# Output of a DFT surrogate for known or invented materials (not calculations)

ML-r2SCAN gives Mg and Sn on each other's sites in MgIr4Sn in F-43m (charge: 0) a total energy change on exchanging the positions of two nearby atoms of 0.01 eV.

ML-r2SCAN+rVV10 gives Ni and Cu on each other's sites in NiCuAl3 in P2/m (charge: 0) a total energy change on exchanging the positions of two nearby atoms of 0.16 eV.

ML-r2SCAN gives Co and Cu on each other's sites in cubic intermetallic Cu2CoAl in F-43m, no. 216 (charge: 0) a total energy change on exchanging the positions of two nearby atoms of -0.07 eV.

ML-r2SCAN gives Ge and Sn on each other's sites in tetragonal ordered CdSn0.5Ge0.5As2 in I-4, no. 82 (charge: 0) a total energy change on exchanging the positions of two nearby atoms of 0.01 eV.

ML-r2SCAN gives Zn and Cr on each other's sites in CrZn7 in Fm-3m (charge: 0) a total energy change on exchanging the positions of two nearby atoms of 0.24 eV.

ML-r2SCAN predicts that Ga and Ir on each other's sites in cubic intermetallic IrGa in Pm-3m, no. 221 (charge: 0) has a total energy change on exchanging the positions of two nearby atoms of 2.40 eV.

ML-r2SCAN+U gives Co and Ti on each other's sites in rhombohedral titanium cobalt oxide Ti3Co2O6 in R-3c, no. 167 (charge: 0) a total energy change on exchanging the positions of two nearby atoms of 1.09 eV.

ML-r2SCAN+U gives Al and Co on each other's sites in orthorhombic calcium cobalt aluminum sulfide Ca2CoAlS5 in Ima2, no. 46 (charge: 0) a total energy change on exchanging the positions of two nearby atoms of 0.33 eV.